Estimated by a model fitted to DFT

ML-predicted r2SCAN+rVV10 run on ZrNi3(0001)/YNi2(111) interface finished: interfacial work of separation = 4 J/m2
ML-predicted r2SCAN+rVV10 run on HfRu(110)/Ir(110) interface finished: interfacial work of separation = 5.7 J/m2
ML-predicted r2SCAN+rVV10 run on ZrTe3(001)/Zr5Al3C(10-10) interface finished: interfacial work of separation = 1.5 J/m2
ML-predicted r2SCAN+rVV10 run on Zn(0001)/cubic C(111) interface (remark: this method failed a lab check: work of separation) finished: interfacial work of separation = 3.1 J/m2